Approximate values from a learned model for possibly hypothetical materials:

We ran ML-r²SCAN+rVV10 on Tl2BeGeTe4 (space group I-42m) and found that its mean lattice thermal conductivity with one isotope of each element at 300 K by the Boltzmann equation in r2SCAN is 0.52 W/(m K).
We ran ML-r²SCAN with HSE06 band edges on the Co_Ge defect in celsian-type BaAl₂Ge₂O₈ (at the defect's most favorable μ limit) (remark: further charges may be stable) and found that its formation energy with Fermi level in mid gap is 1.57 eV.
When AgMg(110) on Ta2O5(100) (B-type pentoxide structure) is calculated with ML-r²SCAN+rVV10 with HSE06 band edges, the electron barrier is 0.46 eV.
When Zn5OS4 (space group I-4m2) is calculated with ML-r2SCAN, the bulk modulus is 88 GPa.
When LaScNi₂P₂ (space group #164) is calculated with ML-r2SCAN, the bulk modulus is 129 GPa.
We ran ML-r2SCAN on a neutral Al vacancy in GdAgAl (space group P-62m) (Al-rich) and found that its formation energy is 1.76 eV.
When the (110) face of Rb₂HgSe₂ (space group #139) (from the bulk band edges) is calculated with ML-r²SCAN+rVV10, the ionization potential is 4.60 eV.
We ran ML-r2SCAN on Fr₄SCl₂ (space group #1) and found that its electronic permittivity by r2SCAN is 2.94.